Surrogate-model predictions

When vacancy-mediated Zr diffusion in Si (Fd-3m) (diamond-cubic, on Si's site, paired with a vacancy of Si, charge +1) is calculated with surrogate r2SCAN, the migration barrier is 2.26 eV.
We ran ML-estimated HSE06 on the Be interstitial with charge +2 in zircon, ZrSiO4 and found that its migration barrier is 0.42 eV.
When interstitial Cu as a nearest neighbour of an extra Li atom between lattice sites in diamond is calculated with ML-estimated HSE06 (remark: shallow levels aren't counted), the +1/0 level relative to the VBM is 2.76 eV.
When Mo atom at an interstitial site [+2] in tetragonal SrTiO3 is calculated with ML-predicted r2SCAN, the activation energy for migration is 1.61 eV.
When N at an O site next to an extra, interstitial C atom in cubic Sc2O3 (Ia-3) is calculated with ML-predicted HSE06 (remark: shallow levels aren't counted), the charge transition level (-1/-3) below the conduction band minimum is 1.01 eV.
We ran ML-estimated HSE06 on a complex of one W atom in place of a host Ge atom and substitutional Al on the Ge site at nearest-neighbour separation in diamond-cubic Ge and found that its binding energy evaluated at the valence band's top is 0.79 eV.
We ran surrogate HSE06 on substitutional B on the Si site adjacent to a single Sb atom replacing Si in beta-Si3N4 and found that its reaction energy gain for B_Si(-1) + Sb_Si(+1) → B_Si–Sb_Si(0) is 0.87 eV.
We ran surrogate HSE06 on migration of interstitial Co in Ga2O3 (C2/m) (β-phase, charge +2) and found that its migration barrier is 0.39 eV.
When a Mn atom at an interstitial site beside a Br_C substitution in 3C-SiC is calculated with ML-HSE06, the equilibrium binding energy at mid-gap is -0.5 eV.
When Se on N's site next to interstitial vanadium (V, which isn't a vacancy) in h-BN (P63/mmc) is calculated with ML-HSE06, the binding energy of the complex (> 0 is attractive) for neutral pair from neutral constituents is 2.13 eV.
We ran ML-r2SCAN on Sc(i)(+3) in SiO2 (P3221) (α-quartz) and found that its migration enthalpy is 0.46 eV.
We ran surrogate HSE06 on one In atom in place of a host Ge atom directly beside a single C atom replacing O in rutile GeO2 and found that its charge-neutral pair binding energy is 2.09 eV.
We ran estimated HSE06 on a nearest-neighbor pair of interstitial N and a F_i interstitial in zinc-blende GaAs and found that its binding energy for all-neutral constituents is 1.28 eV.
We ran ML-HSE06 on interstitial Be atoms carrying total charge 0 in MgO (Fm-3m) (rock-salt) and found that its energy barrier for diffusion (excluding formation) is 1.89 eV.
When the Ta interstitial with charge +2 in SnO (P4/nmm) (tetragonal) is calculated with ML-predicted HSE06, the rate-limiting migration barrier is 1.27 eV.
We ran estimated HSE06 on the Ti-on-Al substitution and interstitial Na side by side in wurtzite AlN (P63mc) and found that its binding energy (positive if they attract) (Ti_Al(0) + Na_i(+1) → Ti_Al–Na_i(+1)) is 0.3 eV.